Rough figures, taken from calculations and perturbed at random

The Mg_Zn–F_O pair in InGaZnO4 (IGZO) (P2/m, #10) (compositionally ordered alloy) was studied in approximate HSE06, where its E_b for Fermi energy at mid-gap (energy released on pairing) equals 0.26 eV.
B on Si's site next to Pt on Si's site in diamond cubic Si (Fd-3m) was studied in approximate HSE06, where its E_b for B_Si^{-1} + Pt_Si^{0} -> (B_Si–Pt_Si)^{-1} (energy released on pairing) equals 0.02 eV.
Within approximate HSE06, the O_N–O_N pair in AlN (aluminum nitride) is found to have an E_b for Fermi energy at the conduction band edge (energy released on pairing) of 0.4 eV.
The Ga_Si–C_O pair in α-quartz silicon dioxide was studied in approximate HSE06 (remark: C_O–Ga_Si can rearrange into a lower defect), where its E_b for C_O^{0} + Ga_Si^{-1} -> (C_O–Ga_Si)^{-1} (energy released on pairing) equals 0.01 eV.
A pair made of vanadium at the silicon position and chlorine at the carbon position in 4H-silicon carbide was studied in approximate HSE06, where its (+2/+1) charge transition level above the VBM equals 2.83 eV.
The H_i–Vac_W pair in 2H-tungsten diselenide was studied in approximate HSE06, where its (+1/0) charge transition level above the VBM equals -0.06 eV.
The H_i–Al_Si pair in β-silicon nitride was studied in approximate HSE06, where its E_b for neutral defects (energy released on pairing) equals 4.05 eV.
The Vac_O–Cl_O pair in ZnO (zinc(II) oxide) was studied in approximate HSE06, where its E_b for Cl_O^{+1} + Vac_O^{0} -> (Cl_O–Vac_O)^{+1} (energy released on pairing) equals -0.17 eV.
The H_i–Vac_Te pair in ZnTe (zinc telluride) was studied in approximate HSE06 (remark: v_Te–H_i can rearrange into a lower defect; v_Te can rearrange into a lower defect), where its E_b for Vac_Te^{0} + H_i^{+1} -> (Vac_Te–H_i)^{+1} (energy released on pairing) equals 1.72 eV.
The H_i–Vac_Si pair in HfSiO4 (hafnium orthosilicate) (I41/amd, #141) was studied in approximate HSE06 (remark: v_Si(-4) may not be converged; v_Si can rearrange into a lower defect), where its E_b for Fermi energy at the conduction band edge (energy released on pairing) equals -1.35 eV.
Within approximate HSE06, Al on B's site next to C on B's site in h-BN (P63/mmc) is found to have an E_b for Al_B^{0} + C_B^{0} -> (Al_B–C_B)^{0} (energy released on pairing) of 0.77 eV.
Within approximate HSE06, N on O's site next to N on O's site in monoclinic HfO2 (P21/c) is found to have a (+1/−2) charge transition level above the VBM of 3.07 eV.